ML estimates for materials that may not exist (not simulated directly)

Al(001) on ZrO2(−111) (baddeleyite structure) by ML-r2SCAN+rVV10 with HSE06 band edges => electron injection barrier 1.1 eV
CuAu(101)/AlN(10−10) interface by ML-r2SCAN+rVV10 with HSE06 band edges => electron injection barrier 3.3 eV
Au(111)/LaAlO3(10−14) interface by ML-r2SCAN+rVV10 with HSE06 band edges => electron injection barrier 2.1 eV
Cd(0001) on BaSO4(001) (baryte structure) by ML-r2SCAN+rVV10 with HSE06 band edges => electron injection barrier 3.8 eV